Estimates, from a fitted model

Columns: ML-estimated band gap [electronvolts]; ML-estimated room-temperature thermal conductivity [W/m·K]
As4Ba3O9 3.72 1.92
Na0.3Ag1.7CaSiS4 2.68 0.55
Ba2CoO2Rb2Se2 1.86 1.04
LiNbY0.0068Gd0.0008O3 3.90 4.28
I2K8O11 3.11 1.39
YTaS4 (I41/amd) 1.78 2.11
BiO8RhV2 1.42 1.94
Na4Hf3Se14 1.78 1.07
BiPS2Te 0.92 0.80
Cl6Cs2InK 4.83 0.73
Ba2CeTaS6 1.12 0.70
Ba1.9Sr0.1ZnWO6 3.69 2.85
Ag2ZnSn0.5Ge0.5S4 (I-4) 2.19 0.69
FeO11S8Tb9Zr2 1.69 1.62
Hg3PS4Br 2.58 0.471
Nd2S2.4Te0.6 2.12 1.42
Ba0.2Eu0.8S3 1.54 1.38
Hg0.16Cd0.84S 1.91 2.56
MgMo2O6 1.30 5.4
Cl6Cs2K2Pb 4.06 0.382
Nd0.5Al0.5CoO3 1.55 5.2
KRhO2 1.85 7.6
Cs0.15Rb0.85AgN2O6 3.68 0.70
FeGaS4Tl2 1.54 1.04
Si0.95Zr0.05O2 7.39 5.6
Mg0.9Ca0.1S 4.86 4.00
I3P2Zn4 2.51 1.54
AgNaS 1.68 0.92
AgPrS2 2.07 1.02
ZnSe0.76Te0.24 2.31 6.2
YFe0.96Mn0.04O3 2.02 5.1
Co0.11Fe2.89Br4 2.78 1.17